Calculated results with some random noise added

When a vacancy of B next to a vacancy of N in c-BN is calculated with approximate HSE06, the +2/+1 thermodynamic level (from VBM) is 1.33 eV.
When Be substituting for Al paired with a Li_Al substitution in 2H-AlN is calculated with approximate HSE06, the position of the -1/-2 level above the VBM is 1.83 eV.
When Hf on Al's site next to a vacancy of O in θ-Al2O3 is calculated with approximate HSE06 (remark: at or just beyond a band edge in HSE06), the location of ε(-1/-3) above the valence band edge is 6.23 eV.
We ran approximate HSE06 on a beryllium interstitial beside a lithium atom occupying a gallium site in wurtzite GaN (space group P63mc) (remark: Li_Ga–Be_i(0) can rearrange into a lower defect; Li_Ga–Be_i(0) is lower with its parts further apart; Li_Ga–Be_i can rearrange into a lower defect) and found that its position of the +1/0 level above the VBM is 0.46 eV.
When a nearest-neighbor pair of Li replacing a Ga atom and a C atom occupying an O site in β-Ga2O3 is calculated with approximate HSE06 (remark: C_O–Li_Ga(-1) has rearranged away from the named sites; C_O–Li_Ga(-2) has rearranged away from the named sites), the transition level above valence band (-1/-2) is 3.89 eV.
When Sn on Si's site in beta-Si3N4 (space group P63/m) is calculated with approximate HSE06, the ε(0/-2) referenced to the valence band edge is 3.97 eV.
We ran approximate HSE06 on a complex of substitutional Sc on the Zr sublattice and a Ti_Zr substitution in baddeleyite (ZrO2) (remark: the host may rearrange around Sc_Zr–Ti_Zr(+1)) and found that its thermodynamic +1/0 level above the valence band is 0.43 eV.
We ran approximate HSE06 on La on Hf's site next to a vacancy of O in monoclinic HfO2 (space group P21/c) and found that its thermodynamic charge transition level (0/-1) from the valence band is 4.35 eV.
We ran approximate HSE06 on Ga on the Si sublattice and C at an interstitial site on neighbouring sites in diamond cubic Si (space group Fd-3m) (remark: the host may rearrange around Ga_Si–C_i(+1)) and found that its transition level for +1/0 relative to the VBM is 0.32 eV.
When B on Mg's site next to Li on Mg's site in periclase (MgO) is calculated with approximate HSE06, the +1/0 ionization level above the VBM is 0.61 eV.
When a complex of a single C interstitial and the P-on-C substitution at nearest-neighbour separation in 4H-SiC is calculated with approximate HSE06, the +2/+1 level relative to the VBM is 1.15 eV.
When Ca on the Y site next to a Si_Y substitution in C-type Y2O3 is calculated with approximate HSE06, the transition level above valence band (+1/0) is 0.94 eV.
When the P_Ge-H_i pair in quartz-type GeO2 is calculated with approximate HSE06 (remark: the host may rearrange around P_Ge–H_i(0)), the position of the +2/0 level above the VBM is 3.83 eV.